Estimates, from a fitted model

Columns: ML-estimated volume per atom [Å³]; ML-estimated highest phonon frequency [cm⁻¹]; ML-estimated thermal conductivity k [W/(m K)]
Y3Sn3Ir7: 18.41 220 12.4
Dy$_{2}$PdSi$_{3}$: 19.04 392 13.9
BrFeO$_{3}$Te: 17.50 754 1.93
Y$_{0.92}$Nd$_{0.08}$CoB$_{5}$O$_{10}$: 8.95 1347 5.1
BaSn(AsO$_{4}$)$_{2}$ (C2/m): 15.05 946 3.83
KHoO$_{2}$: 15.94 473 5.3
Fe$_{5}$As$_{3}$PO$_{12}$: 12.80 976 2.18
LiGa$_{0.99}$Er$_{0.01}$F$_{4}$: 10.87 646 4.64